Estimated by a model fitted to DFT

ML-estimated r²SCAN+rVV10 run on GeSe(100)/KBr(100) finished: interface separation energy = 0.29 J m⁻²
ML-estimated r²SCAN+rVV10 run on NbSi2(0001)/YCu5(10-10) finished: interface separation energy = 3.23 J m⁻²
ML-estimated r²SCAN+rVV10 run on BaAg5(10-10)/SiSe2(110) (remark: this method failed a lab check: work of separation) finished: interface separation energy = 0.57 J m⁻²
ML-estimated r²SCAN+rVV10 run on YbHg(100)/LaOS(110) (remark: this method failed a lab check: work of separation) finished: interface separation energy = 2.73 J m⁻²
ML-estimated r²SCAN+rVV10 run on Ti3O(10-10)/BaAg2(011) finished: interface separation energy = 1.69 J m⁻²
ML-estimated r²SCAN+rVV10 run on Pt(110)/orthorhombic BaTiO3(100) (remark: this method failed a lab check: work of separation) finished: interface separation energy = 1.81 J m⁻²
ML-estimated r²SCAN+rVV10 run on Pd2Ge(10-10)/P(010) (remark: this method failed a lab check: work of separation) finished: interface separation energy = 1.33 J m⁻²
ML-estimated r²SCAN+rVV10 run on Mo(111)/Ti6O(0001) finished: interface separation energy = 4.8 J m⁻²
ML-estimated r²SCAN+rVV10 run on TiAl3(001)/hexagonal NbN(10-11) finished: interface separation energy = 3.99 J m⁻²
ML-estimated r²SCAN+rVV10 run on Nb3S4(10-10)/LaCd(110) finished: interface separation energy = 1.84 J m⁻²
ML-estimated r²SCAN+rVV10 run on ZnGeP2(110)/DyNiSb(110) finished: interface separation energy = 1.67 J m⁻²
ML-estimated r²SCAN+rVV10 run on film of Pt(001) on NbN(001) (remark: this method has passed no lab check, and failed one on pairs that react) finished: work of interfacial separation per unit area = 3.69 J m⁻²
ML-estimated r²SCAN+rVV10 run on BaZrO3(110)/SrN6(011) finished: interface separation energy = 1.38 J m⁻²
ML-estimated r²SCAN+rVV10 run on TaB2(0001)/Ca(111) finished: interface separation energy = 2.97 J m⁻²
ML-estimated r²SCAN+rVV10 run on Cmcm Ta3N5(001) on I41/amd TiO2(101) finished: interface separation energy = 2.02 J m⁻²
ML-estimated r²SCAN+rVV10 run on film of Fe(110) on TaN-terminated Ta2N(10−11) (remark: this method has passed no lab check, and failed one on pairs that react) finished: work of interfacial separation per unit area = 3.34 J m⁻²